A fitted model's guesses for known or invented materials (not calculations)

| Formula | Space group | Case | Functional | Remark | Transition level above valence band (+1/0) [eV] |
|---|---|---|---|---|---|
| ZnSnP2 (zinc tin diphosphide) | I-42d, No. 122 | vacant P site (Va(P)) | ML-DD-RSH-CAM | further charges may be stable | 0.62 |
| ZnGeN2 (zinc germanium dinitride) | Pna21, No. 33 | vacant N site (Va(N)) | ML-DD-RSH-CAM | further charges may be stable | 3.22 |
| CsAsS3 | Cmce, No. 64 | antisite S on the Cs sublattice (S(Cs)) | ML-hybrid DFT (HSE06) | further charges may be stable | 0.89 |
| BaWTeO5F2 | P21/c | La on Ba's site | ML-hybrid DFT (HSE06) | further charges may be stable | 3.46 |
| ZnZrTa2O8 | P2 | Ta on Zr's site | ML-r2SCAN with HSE06 band edges | further charges may be stable | 4.54 |
| AcB10H6N11 | R-3c | P on N's site | ML-r2SCAN with HSE06 band edges | further charges may be stable | 0.82 |
| GdTa3N6 | P21/m, No. 11 | vacant N site (Va(N)) | ML-DD-RSH-CAM | further charges may be stable | 1.32 |
| Ca6HfO8 | Fm-3m, No. 225 | Nb substitutional on Hf (Nb(Hf)) | ML-r2SCAN with HSE06 band edges | further charges may be stable | 4.40 |